Surrogate-model predictions

ML-HSE06 predicts that the 1NN complex of substitutional Cl on the Si site with Mg at a site normally held by Si in 4H-SiC has a complex binding energy for total charge -2 of 0.84 eV.
estimated HSE06 gives Lu on Hf's site next to interstitial N in monoclinic HfO2 a fixed-charge binding energy for Lu_Hf(-1) + N_i(+1) → Lu_Hf–N_i(0) of 0.55 eV.